Learned estimates of DFT results for materials that may not exist (not calculations)

* LiGaSe2 (space group Pna21): ML-r2SCAN electron polaron mass 0.274 m_e
* barium lutetium iron oxide (BaLuFeO4) (space group I4mm, #107): ML-r2SCAN+U shifted to the HSE06 gap Abbe number 22.2